ML-r2SCAN predicts that CrMoP₄O₁₂ (P3̄m1) has a bulk modulus of elasticity of 71 GPa.
ML-r2SCAN gives SrIr2Ge2 (I4/mmm) a bulk modulus of elasticity of 99 GPa.